ML-r2SCAN meta-GGA predicts that the Sc₂OsIn (1 0 0) surface (space group Fm3̄m) has a work function of 3.53 eV.
ML-r2SCAN meta-GGA predicts that the W₃CGe (1 3 0) surface (space group Cmcm) has a work function of 4.48 eV.